Machine-learning estimates, not calculations

P6/mmm YB$_{2}$(11-20)/Fm-3m RbCl(110) interface
functional: ML-r2SCAN+rVV10
remark: this method failed a lab check: work of separation
work of separation W$_{sep}$: 0.54 J/m²

I4$_{1}$22 CdAs$_{2}$(100)/C2/c Ta$_{2}$O$_{5}$(100) interface
functional: ML-r2SCAN+rVV10
work of separation W$_{sep}$: 0.64 J/m²

Im-3m Ta(100) on R-3m Sb2Te3(0001)
functional: ML-r2SCAN+rVV10
remark: this method failed a lab check: work of separation
work of separation W$_{sep}$: 2.68 J/m²

Pm-3m TiRu(100)/P-62m Pd$_{2}$Ge(10-10) interface
functional: ML-r2SCAN+rVV10
work of separation W$_{sep}$: 4.24 J/m²